Estimates, from a fitted model

Columns: ML-estimated Young's modulus E [GPa]; ML-estimated average atomic volume [Å³]
CoBe$_{3}$: 260 8.4
Mn$_{3.5}$Al$_{0.5}$: 180 12.8
SmS$_{0.6}$N$_{0.4}$: 130 20
ErAl$_{3}$C$_{3}$: 300 12.3
Ti$_{0.9}$Ag$_{0.1}$In$_{0.97}$: 130 19.4
Al$_{10}$Cu$_{8}$NiSnPt$_{2}$: 150 14.4
CuBaInTe$_{3}$: 44 32
CeTiRh$_{11}$ (I4/mmm): 260 15.0
CMg$_{2}$: 200 13.5
CaCo$_{2}$Sn$_{2}$ (I4/mmm): 100 19.7
Er$_{2}$Eu$_{2}$Lu$_{2}$Si$_{6}$O$_{21}$: 180 12.8
EuIr2: 180 18.3
TaC0.294B0.686: 519 11.3
CdIn$_{4}$As$_{4}$Se: 64 28
Gd$_{2}$Sc$_{3}$Mo$_{4}$C$_{3}$: 160 16.7
Ni3InC2: 170 11.0